Wherever a method is named below, the value is a machine-learned estimate of what it would give, not a calculation or measurement. Some random noise has been added.

We consider a single sodium interstitial at the boundary between SiGe(100) and a film of Sr5Si3 (remark: an idealized interface), for which the surrogate r²SCAN bulk-to-interface transfer energy (dopant energy at the best interface site minus that in the semiconductor) is -1.0 eV.
When the lithium interstitial at the Os (hcp)/Si(100) interface (remark: an idealized interface) is treated with surrogate r²SCAN, the dopant segregation energy (best interface site relative to the semiconductor interior, negative if the interface is preferred) is -1.0 eV.
What does surrogate r²SCAN give for the dopant segregation energy (positive if the dopant prefers the semiconductor interior to every interface site) of an interstitial oxygen atom at the buried interface of Y-covered SiGe(100) (remark: an idealized interface)? -3.6 eV.
The surrogate r²SCAN data give the segregation energy per atom (most stable interface position minus a position inside the semiconductor) for interstitial scandium at the Ge(111) face beneath a layer of ZrSi2 (remark: an idealized interface) as -2.5 eV.
Evaluating the minimum segregation energy (interface minus semiconductor interior, at the most favourable site) for interstitial boron where Ti3Ir meets Si(110) (remark: an idealized interface) with surrogate r²SCAN gives -3.82 eV.
Density functional theory with surrogate r²SCAN puts the energy of segregation (dopant at the optimal interface site minus dopant in the semiconductor) for an interstitial palladium atom at an interface site in the a-Ho0.7Si0.3O1.41N0.16/Ge(100) stack (remark: an idealized interface; a learned potential made the glass) at 0.0 eV.
When an extra sodium atom between lattice sites in the interfacial region of ZrVSi (relaxed from COD 9008332)/SiGe(100) (remark: an idealized interface) is treated with surrogate r²SCAN, the segregation energy per dopant atom is -0.59 eV.
The predicted best-site segregation energy (interface minus semiconductor interior) for the sodium interstitial at the SiGe(100) face beneath a layer of Zr5Ge3 (Mn5Si3 type) (remark: an idealized interface), using surrogate r²SCAN, is about -1.4 eV.
The surrogate r²SCAN number for the interface segregation energy (referenced to the dopant inside the semiconductor, negative if the best interface site attracts it) of copper at an interstitial site placed at the VIr3-on-Ge(100) interface (remark: an idealized interface) is -1.8 eV.
Entry for LaSi2 (ThSi2 type) on SiGe(100) with an interstitial molybdenum atom at the interface (remark: an idealized interface): surrogate r²SCAN energy of segregation (dopant at the optimal interface site minus dopant in the semiconductor) = -1.2 eV.
The surrogate r²SCAN functional places the best-site segregation energy (interface minus semiconductor interior) for sulfur on the Si sublattice at the interface that SiGe3(001) forms with a-Ta0.8Zr0.2O2.4 (remark: an idealized interface; a learned potential made the glass) at -1.18 eV.
Applied to the YGa6/Si(111) heterointerface hosting an interstitial titanium atom (remark: an idealized interface), surrogate r²SCAN gives the segregation energy (minimum dopant energy over interface sites minus its energy within the semiconductor) as -1.1 eV.
